According to ML-hybrid DFT (HSE06), the (11-2) surface of BaGe(PO4)2 (C2/m) (from the bulk band edges) has an ionisation energy of 9.0 eV. According to ML-DFT (r2SCAN), Ni7Cu4In3Sb5 (Amm2) has a modulus of rigidity of 48 GPa. At the ML-RPBE level, the (110) surface of Pr4ZnSi3 (Pmm2) shows a DFT (RPBE) adsorption energy for N* of -1.2 eV. According to ML-DFT (r2SCAN), Li5La3Ho2Se7S3 (P4/nmm) (T = 300 K) has an isotope-pure lattice thermal conductivity (LTC) of 3.2 W/mK. According to ML-DFT (r2SCAN), AlGaAs2 (001) with a TaSi2 overlayer has a specific interfacial energy of 1.6 J/m2. According to ML-r2SCAN on a learned potential's paths, N vacancy hopping in Nb2VN3 (P-62m) (path: the easiest) has a migration energy ΔE_m of 3.5 eV. According to ML-r2SCAN+rVV10, Te3Zn (P-4m2) has a modulus of rigidity of 15 GPa. At the ML-r2SCAN with HSE06 band edges level, interstitial N (N_i) in Ca4P6N12S (I-43m) (in the growth environment that most promotes this defect) (remark: further charges may be stable) shows a ΔH_f (E_F = E_VBM + E_g/2) of 3.6 eV. At the ML-DFT (r2SCAN) level, Ca4Pd2Zn3 (C2/m) shows a modulus of rigidity of 19 GPa. At the ML-r2SCAN+rVV10 with HSE06 band edges level, P21/m Ta2Se3 (10-1) on top of Pm-3m Mg3NF3 (100) (remark: this method failed a lab check) shows an n-SBH of 3.6 eV. According to ML-r2SCAN with HSE06 band edges, V on Y's site in YScO2Se (P21/m) (in the growth that favours it most) (remark: further charges may be stable) has a ΔH_f (E_F = E_VBM + E_g/2) of 1.4 eV. According to ML-r2SCAN+rVV10, Li (110)/Y2Si2O7 (110) (remark: this method failed a lab check) has a work of interfacial separation per unit area of 1.0 J/m2. At the ML-r2SCAN with HSE06 band edges level, a Mg-for-Pr substitution (Mg_Pr) in PrAg3Te3 (R-3) (in the growth environment that most promotes this defect) (remark: further charges may be stable) shows a ΔH_f (E_F = E_VBM + E_g/2) of 0.1 eV. At the ML-hybrid DFT (HSE06) level, Ca4Cu2GeO5 (Amm2) shows a formation energy from the elements of -2.1 eV per atom. At the ML-hybrid DFT (HSE06) level, SbSi31O64 (C2) shows a predicted bandgap of 2.1 eV. According to ML-DFT (r2SCAN), the neutral Ca vacancy (V_Ca) in Ca2Zn6Ge3 (P-62m) (in the calcium-rich limit) has an energy of formation of 2.7 eV.